Sc$_{3}$Ag/a-SiO$_{2}$ / ML-r²SCAN (remark: a learned potential made the glass; this method failed a lab check) / effective work function: 3.39 eV
Be$_{3}$Ta/a-Al$_{2}$O$_{3}$ / ML-r²SCAN (remark: a learned potential made the glass; this method failed a lab check) / effective work function: 3.80 eV
crystalline HfTi on amorphous HfO2 / ML-r²SCAN (remark: a learned potential made the glass; this method failed a lab check) / effective work function: 3.59 eV
crystalline Zr$_{3}$Nb/a-Al$_{2}$O$_{3}$ / ML-r²SCAN (remark: a learned potential made the glass; this method failed a lab check) / effective work function: 3.67 eV
BaTi/a-ZrO$_{2}$, interfacial oxygen 2 nm⁻² / ML-r²SCAN (remark: a learned potential made the glass; this method failed a lab check) / effective work function: 3.47 eV
largely disordered Ru$_{3}$Al/a-HfO$_{2}$ / ML-r²SCAN (remark: a learned potential made the glass; this method failed a lab check) / effective work function: 4.33 eV
largely disordered Zr$_{3}$Ni/a-ZrO$_{2}$ / ML-r²SCAN (remark: a learned potential made the glass; this method failed a lab check) / effective work function: 3.62 eV
crystalline MoSr/a-HfO$_{2}$, interfacial oxygen 7 nm⁻² / ML-r²SCAN (remark: a learned potential made the glass; this method failed a lab check) / effective work function: 3.30 eV
Zr$_{3}$Si/a-HfSiO$_{4}$, interfacial oxygen 7 nm⁻² / ML-r²SCAN (remark: a learned potential made the glass; this method failed a lab check) / effective work function: 3.92 eV
Ti3Mn on amorphous Al2O3 / ML-r²SCAN (remark: a learned potential made the glass; this method failed a lab check) / effective work function: 3.67 eV
Hf3Ni on amorphous SiO2 / ML-r²SCAN (remark: a learned potential made the glass; this method failed a lab check) / effective work function: 3.68 eV
Ir$_{3}$Zr/a-ZrO$_{2}$ / ML-r²SCAN (remark: a learned potential made the glass; this method failed a lab check) / effective work function: 4.39 eV